# Surrogate-model predictions (not first-principles results)

formula	space group	method	r2SCAN gap with the coupling [eV]
cubic BF₆Mg₃N	Pm-3m	ML-r2SCAN+SOC	5.6
NaY(GeO3)2	P-3c1	ML-r2SCAN+SOC	4.2
trigonal Cs₂InLiSb₂	P-3m1	ML-r2SCAN+SOC	0.5
Na5AlS4	Pbca	ML-r2SCAN+SOC	3.4
tetragonal Cl₅CuFr₂	I4mm	ML-r2SCAN+SOC	0.4
monoclinic Ca₇N₉NbPb₂	P2₁/m	ML-r2SCAN+SOC	1.1
LiCd2(SO3)2(OH)	P1	ML-r2SCAN+SOC	4.0
tetragonal BiCa₂NaS₁₂Ti₄	P-42m	ML-r2SCAN+SOC	0.7
BaCa2(PO4)2	R-3	ML-r2SCAN+SOC	6.2
monoclinic Br₂MgO₂Pb₂	C2/m	ML-r2SCAN+SOC	2.7
triclinic PdC₁₀B₂H₁₀Cl₂	P-1	ML-r2SCAN+SOC	2.0
monoclinic CaCuF₄	P2₁/c	ML-r2SCAN+SOC	1.8
monoclinic BaO₇PbV₂	P2₁/c	ML-r2SCAN+SOC	3.2
RbPaH2Cl8	P-1	ML-r2SCAN+SOC	2.8
tetragonal ordered Rb₀.₅Cs₀.₅ClF	I4mm	ML-r2SCAN+SOC	3.3
rhombohedral LaMoN₃	R3c	ML-r2SCAN+SOC	1.4
monoclinic Cl₆HfHg₃Se₂	P2₁/c	ML-r2SCAN+SOC	3.2
Li15In4AgS14	I-42d	ML-r2SCAN+SOC	2.4
triclinic Ge₁₂H₁₁IN₂O	P-1	ML-r2SCAN+SOC	1.6
orthorhombic BaCl₂O₄	Ccce	ML-r2SCAN+SOC	2.8
orthorhombic NOTe₂Y₃	Pnma	ML-r2SCAN+SOC	1.4
tetragonal Na₂NiRbSe₂	I4/mmm	ML-r2SCAN+SOC	0.5
monoclinic InNb₃O₉	C2	ML-r2SCAN+SOC	3.1
triclinic ordered Cs₁.₅Rb₀.₅Nb₂P₂O₁₁	P-1	ML-r2SCAN+SOC	3.5
trigonal AlO₆PaPd	P312	ML-r2SCAN+SOC	1.8
monoclinic C₄H₈AgAsO₄S₂	P2₁/c	ML-r2SCAN+SOC	2.8
triclinic AlBa₃GaSe₃Te₃	P-1	ML-r2SCAN+SOC	1.9
orthorhombic La₄NP₂Sb	Cmcm	ML-r2SCAN+SOC	0.2
tetragonal BaBr₆CsLa	P-4m2	ML-r2SCAN+SOC	4.0
monoclinic CuMg₂O₈V₂	P2₁/c	ML-r2SCAN+SOC	1.5
orthorhombic Sc₂Se₄Sr	Pnma	ML-r2SCAN+SOC	1.2
monoclinic C₁₀H₁₁F₃O₂S	P2₁	ML-r2SCAN+SOC	3.9